formula & space group & method & plasma frequency [eV] \\
\hline
SrMg11Rh & C2/m & ML-r2SCAN meta-GGA & 4.3 \\